Surrogate-model predictions for possibly hypothetical materials (not simulated directly)

With ML-r2SCAN, we obtain for Tl3Y2PuSe6 (C2/m) (temperature: 300) a mean lattice thermal conductivity with one isotope of each element at 300 K by the Boltzmann equation in r2SCAN of 1.0 W/(m K).
Calculations on Pnma PtGe(001) on P63mc CdSe(11-20) with ML-r2SCAN+rVV10 with HSE06 band edges (remark: this method failed a lab check) yield an electron barrier of 0.1 eV.
Calculations on a Sr0.5Pb0.5SnO3/SrSnO3 heterostructure on Ba0.5Pb0.5Zr0.25Sn0.75O3(001) with an ML model of a dielectric-dependent hybrid with spin–orbit coupling (remark: this method failed a lab check) yield a hole barrier from the first layer into the second of 1.0 eV.
With ML-r2SCAN, we obtain for a (100) slab of MgHfTi6N8 (Fm-3m) a surface energy of 1.4 J/m².
Calculations on a (221) slab of MnNi4Pt (Cmmm) with ML-r2SCAN yield a surface energy of 2.1 J/m².
With ML-r2SCAN+rVV10 with HSE06 band edges, we obtain for Na2Se(111) [Fm-3m] on top of GaN(10-10) [P63mc] a valence offset (film less substrate) of -0.1 eV.
With ML-r2SCAN+U+rVV10, we obtain for CsRbMnBr6 (P312) a mean electron effective mass of 6 electron masses.
Calculations on a (110) slab of Li3Cu3B2 (Cmcm) with ML-RPBE yield an adsorption energy of S by RPBE of -2.1 eV.
With ML-PBEsol, we obtain for GaNi2Mn3 (P6/mmm) a shear modulus of 81 GPa.
Calculations on Ge2FeO4 (Fdd2) (calculated at 300 K) with ML-r2SCAN+U yield an isotopically pure lattice thermal conductivity of 4 W/(m K).
With ML-r2SCAN, we obtain for Ba3CaNp2O9 (P2/m) a hole mass of 14 m_e.
Calculations on Dy(OH)2Br (P21/m) with ML-r2SCANh yield a formation energy of -2.2 eV per atom.